Surrogate-model predictions

CuAl(001)/Re(10-11) junction; surrogate r2SCAN+rVV10; work of separation 4.16 J/m²
Fe(110) in contact with zircon-type ZrSiO₄(101); surrogate r2SCAN+rVV10 (remark: this method failed a lab check: a work of adhesion's change between two substrates); work of separation 1.68 J/m²